Values estimated by a neural network for materials that may not exist

Task: estimate the ML-r2SCAN meta-GGA result for Na2Te3H2O4F10 (R-3m).
Answer: vibrational free energy (298 K) 39 meV/atom

Task: estimate the ML-r2SCAN meta-GGA result for Ca2LaNbO6 (Pc, no. 7).
Answer: vibrational free energy (298 K) 27 meV/atom

Q: What does ML-r2SCAN meta-GGA give for Tb2Cu(SeO4)2(TeO3)2 (P-1, no. 2)?
A: The vibrational free energy (298 K) is 35 meV/atom.

Q: What does ML-r²SCAN+U give for Mg2TaVO6 (I4/m, no. 87)?
A: The vibrational free energy (298 K) is 48 meV/atom.

Q: What does ML-r²SCAN+U give for K2Fe7GeBi2O16 (P-1, no. 2)?
A: The vibrational free energy (298 K) is 28 meV/atom.

Task: estimate the ML-r2SCAN meta-GGA result for Ca(BCl4)2 (P4_2/m, no. 84).
Answer: vibrational free energy (298 K) -4 meV/atom

Task: estimate the ML-r2SCAN meta-GGA result for K3NaCr2S8 (P-62c).
Answer: vibrational free energy (298 K) -21 meV/atom

Task: estimate the ML-r2SCAN meta-GGA result for CrAsS (F-43m, no. 216).
Answer: vibrational free energy (298 K) 2 meV/atom

Task: estimate the ML-r²SCAN+U result for CaBa3O4 (Pm-3n, no. 223).
Answer: vibrational free energy (298 K) -20 meV/atom

Task: estimate the ML-r²SCAN+rVV10 result for Ag2ScInTe4 (R3, no. 146).
Answer: vibrational free energy (298 K) -67 meV/atom

Task: estimate the ML-r2SCAN meta-GGA result for Nd6Ag2Ge2Se7S7 (P6_3, no. 173).
Answer: vibrational free energy (298 K) -29 meV/atom

Task: estimate the ML-r2SCAN meta-GGA result for MnHfSe3 (C2/m, no. 12).
Answer: vibrational free energy (298 K) -44 meV/atom

Q: What does ML-r2SCAN meta-GGA give for BaBe2(CO3)2F2 (P1, no. 1)?
A: The vibrational free energy (298 K) is 83 meV/atom.

Task: estimate the ML-r2SCAN meta-GGA result for CdCrTeO6 (P312, no. 149).
Answer: vibrational free energy (298 K) 46 meV/atom

Task: estimate the ML-r2SCAN meta-GGA result for Li2ScZnSiS6 (Pmn2_1, no. 31).
Answer: vibrational free energy (298 K) 4 meV/atom

Task: estimate the ML-r²SCAN+U result for ZrVFeCuO7 (Cm, no. 8).
Answer: vibrational free energy (298 K) 41 meV/atom

Task: estimate the ML-r2SCAN meta-GGA result for KSc6TlCrO14 (R-3, no. 148).
Answer: vibrational free energy (298 K) 39 meV/atom

Task: estimate the ML-r2SCAN meta-GGA result for InCr3TiS8 (R3m, no. 160).
Answer: vibrational free energy (298 K) 9 meV/atom

Q: What does ML-r²SCAN+rVV10 give for MoS2Br2 (P-1, no. 2)?
A: The vibrational free energy (298 K) is -13 meV/atom.

Q: What does ML-r2SCAN meta-GGA give for InGaO3 (C2/c, no. 15)?
A: The vibrational free energy (298 K) is 40 meV/atom.

Task: estimate the ML-r²SCAN+rVV10 result for TiAl7TeO4 (Amm2, no. 38).
Answer: vibrational free energy (298 K) 34 meV/atom

Task: estimate the ML-r²SCAN+rVV10 result for Sr2OS (Pmn2_1, no. 31).
Answer: vibrational free energy (298 K) -12 meV/atom

Task: estimate the ML-r2SCAN meta-GGA result for Sr2Ag6Zn (P-3m1, no. 164).
Answer: vibrational free energy (298 K) -68 meV/atom

Q: What does ML-r2SCAN meta-GGA give for YO2 (I4_1/acd, no. 142)?
A: The vibrational free energy (298 K) is 36 meV/atom.